Approximate values from a learned model for materials that may not exist (not calculations).

[ML-r²SCAN, from the Fermi surface] Al3MoZr4 (space group I4/mcm, #140): mean plasma energy ħω_p = 2.1 eV